Rough figures, taken from calculations and perturbed at random

Within approximate HSE06 hybrid DFT, beryllium diffusing interstitially in diamond-cubic C (+2 charge state) is found to have a migration barrier (in all three dimensions) of 0.94 eV.